Learned estimates of DFT results for real and hypothetical materials (not simulated directly):

[ML-DFT-r2SCAN] Sr9O2F14 (P-3): energy spacing of the two uppermost valence bands = 0.000 eV
[ML-DFT-r2SCAN] Sr4MgF10 (I4/m): Fröhlich α (electrons) = 4.2
[ML-r²SCAN+rVV10] Mn3ZrSe5 (Cm): E_coh = 4.42 eV/atom
[ML-DFT-r2SCAN] ScAg2Zn9 (R-3m): N(E_F) = 0.248 per eV per atom
[ML-r²SCAN+U shifted to the HSE06 gap] BaSn3(CO3)4 (R32): direct optical absorption coefficient α at λ = 589 nm = 0.0 per μm
[ML-DFT-r2SCAN] LaCuZrN2 (P-1): predicted electronic band gap E_g with SOC included = 0.02 eV
[ML-DFT-r2SCAN] ZnInGaAu4 (I4/mmm): Fermi-level density of states = 0.302 per eV per atom
[ML-DFT-r2SCAN] Sr2Ga3Al3 (Cm): luminous transmittance of a 10 nm thick film = 15.0 %
[ML-DFT-r2SCAN] ScW2C3 (C2/m): B/G = 1.48
[ML-DFT-r2SCAN] Hf4Sc10SiNi9Ru2 (P4/mmm): avg. Im ε_inter for λ from 800 to 2500 nm = 31.6
[ML-DFT-r2SCAN] gallium(III) phosphate (P3121): highest longitudinal piezoelectric coefficient g = 87 mV m/N
[ML-DFT-r2SCAN] KNbSe2 (P63/mmc): energy spacing of the two uppermost valence bands = 0.462 eV
[ML-DFT-r2SCAN] Na2TlCr3O6 (P-4m2): calculated density = 5.98 g/cm^3
[ML-r²SCAN+U] MnAl6Si4O19 (P21/m): splitting between the top valence band and the next same-spin band = 0.009 eV
[ML-r²SCAN+rVV10] Ca2MnGe (R3m): absorptive part ε_2 of the complex permittivity for 633 nm light = 11.8
[ML-DFT-r2SCAN] AgSe (P-3m1): E_coh = 2.75 eV/atom